interface of K0.5Ag0.5SbO3 with La0.5Y0.5Al0.25Sc0.75O3 grown on SrTiO3(001) by an ML model of a dielectric-dependent hybrid+SOC (remark: this method failed a lab check) -> conduction band lineup (La0.5Y0.5Al0.25Sc0.75O3 measured from K0.5Ag0.5SbO3) 3.95 eV
interface of Ca0.5Pb0.5Zr0.25Ti0.75O3 with strontium hafnate grown on KTaO3(001) by an ML model of a dielectric-dependent hybrid+SOC (remark: this method failed a lab check) -> conduction band lineup (SrHfO3 measured from Ca0.5Pb0.5Zr0.25Ti0.75O3) 2.20 eV
interface of β-Al0.75In0.25GaO3 with β-(Al0.375Ga0.625)2O3 grown on β-In0.5Ga1.5O3(001) by an ML model of a dielectric-dependent hybrid+SOC (remark: this method failed a lab check) -> conduction band lineup (β-Al0.75Ga1.25O3 measured from β-Al0.75In0.25GaO3) 0.11 eV
interface of silver niobate with lead titanate grown on KTaO3(001) by an ML model of a dielectric-dependent hybrid+SOC (remark: this method failed a lab check) -> conduction band lineup (PbTiO3 measured from AgNbO3) 0.46 eV
interface of lead metastannate with calcium zirconate grown on SrSnO3(001) by an ML model of a dielectric-dependent hybrid+SOC (remark: this method failed a lab check) -> conduction band lineup (CaZrO3 measured from PbSnO3) 2.13 eV
interface of BiGaO3 with potassium niobate grown on SrHfO3(001) by an ML model of a dielectric-dependent hybrid+SOC (remark: this method failed a lab check) -> conduction band lineup (KNbO3 measured from BiGaO3) -0.60 eV
interface of β-(Al0.75In0.25)2O3 with β-(Al0.25Ga0.75)2O3 grown on β-Al0.75Ga1.25O3(010) by an ML model of a dielectric-dependent hybrid+SOC (remark: this method failed a lab check) -> conduction band lineup (β-Al0.5Ga1.5O3 measured from β-Al1.5In0.5O3) -0.25 eV
interface of β-(In0.25Ga0.75)2O3 with β-Ga2O3 grown on β-Al1.5In0.25Ga0.25O3(010) by an ML model of a dielectric-dependent hybrid+SOC (remark: this method failed a lab check) -> conduction band lineup (β-Ga2O3 measured from β-In0.5Ga1.5O3) 0.56 eV
interface of PbZr0.25Ti0.75O3 with Ba0.5Ca0.5Hf0.75Ti0.25O3 grown on KTaO3(001) by an ML model of a dielectric-dependent hybrid+SOC (remark: this method failed a lab check) -> conduction band lineup (Ba0.5Ca0.5Hf0.75Ti0.25O3 measured from PbZr0.25Ti0.75O3) 0.96 eV
interface of Ba0.5Sr0.5TiO3 with Ba0.5Sr0.5HfO3 grown on AgTaO3(001) by an ML model of a dielectric-dependent hybrid+SOC (remark: this method failed a lab check) -> conduction band lineup (Ba0.5Sr0.5HfO3 measured from Ba0.5Sr0.5TiO3) 1.97 eV
interface of β-Al0.75In0.25GaO3 with β-Al0.75In0.5Ga0.75O3 grown on β-Ga2O3(010) by an ML model of a dielectric-dependent hybrid+SOC (remark: this method failed a lab check) -> conduction band lineup (β-Al0.75In0.5Ga0.75O3 measured from β-Al0.75In0.25GaO3) -0.56 eV
interface of La0.5Y0.5Al0.5In0.5O3 with sodium tantalate grown on KTaO3(001) by an ML model of a dielectric-dependent hybrid+SOC (remark: this method failed a lab check) -> conduction band lineup (NaTaO3 measured from La0.5Y0.5Al0.5In0.5O3) -2.07 eV
interface of BaSn0.5Ti0.5O3 with YLuO3 grown on SrHfO3(001) by an ML model of a dielectric-dependent hybrid+SOC (remark: this method failed a lab check) -> conduction band lineup (YLuO3 measured from BaSn0.5Ti0.5O3) 2.24 eV
interface of silver niobate with LaAl0.5Ga0.5O3 grown on PrScO3(001) by an ML model of a dielectric-dependent hybrid+SOC (remark: this method failed a lab check) -> conduction band lineup (LaAl0.5Ga0.5O3 measured from AgNbO3) 2.38 eV
KNbO3/Ba0.5Sr0.5Zr0.75Sn0.25O3 on Ba0.5Pb0.5TiO3(001) by an ML model of a dielectric-dependent hybrid+SOC (remark: this method failed a lab check) -> conduction band lineup (Ba0.5Sr0.5Zr0.75Sn0.25O3 measured from KNbO3) 2.79 eV
interface of BaHf0.75Ti0.25O3 with lanthanum lutetium oxide grown on LaScO3(001) by an ML model of a dielectric-dependent hybrid+SOC (remark: this method failed a lab check) -> conduction band lineup (LaLuO3 measured from BaHf0.75Ti0.25O3) 2.72 eV